Surrogate-model predictions

## Fm-3m Pt(111) on F-43m CuI(111)A
estimated r2SCAN+rVV10 results
remark: this method failed a lab check: work of separation
work of interfacial separation: 1.31 J/m²

## P63mc AlN(10-10) on Fm-3m K2PtCl6(100)
estimated r2SCAN+rVV10 results
work of interfacial separation: 0.56 J/m²

## CaP(10-10) with a Sr<sub>3</sub>As<sub>4</sub>(010) overlayer
estimated r2SCAN+rVV10 results
work of interfacial separation: 1.18 J/m²

## Zn(0001) on CaTiO3(001) (orthorhombic perovskite structure)
estimated r2SCAN+rVV10 results
remark: this method failed a lab check: a work of adhesion's change between two substrates
work of separation (WoS): 0.63 J/m²